# Machine-learning estimates for materials that may not exist

With ML-r2SCAN+U, we obtain for CoGa$_2$GeO$_6$ (C2/c, No. 15) a mean electron mass of 0.31 m_e. With ML-r²SCAN, we obtain for Lu3Sc3MoO12 (R-3) a mean lattice thermal conductivity with one isotope of each element at 300 K by the Boltzmann equation in r2SCAN of 3.12 W/(m K). With ML-r2SCAN+rVV10, we obtain for a V(110)/MnP-type IrSi(010) stack (remark: this method failed a lab check) a work of separation of 5.05 J/m². With ML-r2SCAN+rVV10, we obtain for a (100)-oriented surface of UO$_2$Br$_2$ (C2, No. 5) an ionization energy of 7.56 eV. With ML-r²SCAN, we obtain for ZrC on ZnSe(001) an interface energy of -0.09 J/m². Calculations on the (131) surface of PtCu5 (Cmmm) with ML-RPBE yield an adsorption energy of OH by RPBE of 0.29 eV. Calculations on a-SiO$_2$-P$_2$O$_5$-ZrO$_2$ (molar ratio 72.7:13.6:13.6) with ML-r2SCAN+rVV10 (remark: a learned potential made the glass) yield a Young's modulus of 63 GPa. Calculations on In and Pt on each other's sites in Pd4Pt3In (C2/m) (charge: 0) with ML-r²SCAN yield an energy to exchange two nearby atoms of 0.20 eV.